Surrogate-model predictions

formula & functional & remark & result \\
\hline
rutile IrO$_2$(110) on top of Cu3Au-type PaIr$_3$(100) & ML-r²SCAN+rVV10 & - & work of interfacial separation 3.8 J m⁻² \\
Ce(001)–LiTaO$_3$(11$\bar{2}$0) (lithium niobate structure) interface & ML-r²SCAN+rVV10 & this method failed a lab check: a work of adhesion's change between two substrates & work of separation (WoS) 2 J m⁻² \\